Surrogate-model predictions for real and hypothetical materials:

ML-r²SCAN run on CHf2La2Si [Immm, orthorhombic] finished: plasma frequency = 2.8 eV
ML-r²SCAN run on Ba3O9Pm4 [R-3, rhombohedral], (01-12) facet (remark: 4f levels left out) finished: ionisation energy = 3.9 eV
ML-r2SCAN+rVV10 run on Pnma Ni2Si(001) on R-3m BaGe2As2(0001) (remark: this method failed a lab check) finished: ideal work of separation = 1.8 J m-2
ML-r2SCAN+rVV10 run on Cl2F4LiNb [I4/mmm, tetragonal] finished: estimated energy band gap = 3.3 eV